Surrogate-model predictions

Formula & Space group & System & Theory & Remark & Result \\
\hline
α-quartz GeO2 & P3121 & Ta on the Ge site beside Hf substituting for Ge & ML-HSE06 & - & binding energy of the neutral pair 0.3 eV \\
zinc-blende ZnSe & - & Y at a Zn site beside a La atom occupying a Zn site & ML-estimated HSE06 & shallow levels aren't counted & location of ε(+2/+1) above the valence band edge 2.35 eV \\
bixbyite In2O3 & - & Hf-on-In substitution as a nearest neighbour of S at a site normally held by O & surrogate HSE06 & - & binding energy (positive if they attract) (Hf_In(+1) + S_O(+2) → Hf_In–S_O(+3)) -0.84 eV \\
silicon & - & interstitial Mn next to interstitial Si & surrogate HSE06 & - & pair binding energy (Mn_i(+1) + Si_i(0) → Mn_i–Si_i(+1)) 2.3 eV \\
zinc-blende GaAs & F-43m & B on the Ga sublattice as a nearest neighbour of the N interstitial & ML-estimated HSE06 & - & binding energy (positive if they attract) (Fermi level at the valence band's top) 0.62 eV \\
beta-Ga2O3 & C2/m & Li on Ga's site next to interstitial Na & ML-predicted HSE06 & shallow levels aren't counted & position of the 0/-1 level above the VBM 1.08 eV \\
wurtzite AlN & P63mc & Zr on Al's site next to interstitial vanadium (V, which isn't a vacancy) & surrogate HSE06 & - & binding energy (positive if they attract) (between neutral defects) 1.43 eV \\
HfO2 & P21/c & N migration by the interstitial mechanism, monoclinic, charge -3 & estimated r2SCAN & - & migration barrier 2.34 eV \\
rhombohedral LaAlO3 & - & Na on Al's site next to a vacancy of Al & ML-predicted HSE06 & - & reaction energy gain for Na_Al(-1) + v_Al(0) → Na_Al–v_Al(-1) 1.25 eV \\
BAs & - & -1 state of Ta_B with a neighbouring V_B, zinc-blende & ML-predicted HSE06 & - & migration barrier 3.89 eV \\
rock-salt MgO & - & As on Mg's site next to Ti on Mg's site & ML-HSE06 & shallow levels aren't counted & thermodynamic -1/-2 level above the valence band 6.43 eV \\
HfSiO4 & I41/amd & Hf monovacancy paired with one C atom in place of a host Hf atom at nearest-neighbour distance & ML-HSE06 & shallow levels aren't counted & CBM-referenced depth of ε(+1/0) 6.35 eV \\